In3RuO6 (#148) was studied in ML-r2SCAN, where its mean κ_lat at 300 K with no phonon–isotope scattering (r2SCAN phonon BTE) equals 9 W/(m·K).